Formula; Space group; System; Functional; Remark; Result
Mg₂Be₃CN₂; P6₃/mmc; -; ML-hybrid DFT (HSE06); -; optical dielectric constant 5.4
a-HfO₂-Al₂O₃-ZrO₂ (16.3 mol% Al₂O₃ and 10.5 mol% ZrO₂, balance HfO₂); -; -; ML-r²SCAN+rVV10; a learned potential made the glass; formation energy per atom -3.6 eV atom⁻¹
AgBS₂(010) surface; Pna2₁; -; ML-r²SCAN+rVV10; -; surface energy per unit area 0.4 J/m2
ErV₂BiB₄O₁₄; P2₁; -; ML-DFT (r2SCAN); 4f levels left out; estimated energy gap 3.2 eV
boron oxide; R-3c; substitutional Cr impurity at the B site (CrB), growth conditions most conducive to defect formation; ML-r²SCAN with HSE06 band edges; further charges may be stable; formation energy with the Fermi level at midgap 1.9 eV
CoAlGeO₅; P-1; -; ML-DFT (r2SCAN); -; average LTC at room temperature excluding isotope scattering, from r2SCAN Boltzmann transport calculations 26 W m⁻¹ K⁻¹
amorphous Si68Y18Nb14 oxide; -; -; ML-DFT (r2SCAN); a learned potential made the glass; static relative permittivity ε_r 7.3
SrGe₂O₅(110) surface; C2/c; -; ML-DFT (r2SCAN); -; E_vac − E_VBM 6.9 eV
La₂In₂Ag₃Au; Cmcm; -; ML-DFT (r2SCAN); -; ω_p 3.3 eV
InRhS₃; P3c1; -; ML-DFT (r2SCAN); -; optical dielectric constant 10
amorphous Fe84P8Y8; -; -; ML-DFT (r2SCAN); a learned potential made the glass; formation energy per atom 0.0 eV atom⁻¹
SiMn₄O₈(20-1) surface; C2/m; from the bulk band edges; ML-hybrid DFT (HSE06); -; E_vac − E_VBM 7.1 eV
amorphous Si61N25Y14 oxynitride with 12% N; -; -; ML-DFT (r2SCAN); a learned potential made the glass; static relative permittivity ε_r 7.3
TaN(10-10) [P-6m2] on Bi₂Te₂S(0001); -; -; ML-r²SCAN+rVV10; this method failed a lab check; work of separation 0.3 J/m2
K₂BeSiO₄; F-43m; -; ML-DFT (r2SCAN); -; bulk elastic modulus 111 GPa
Mg₂Zn₂TeSe₃; P1; -; ML-r²SCAN+rVV10; -; formation energy per atom -1.0 eV atom⁻¹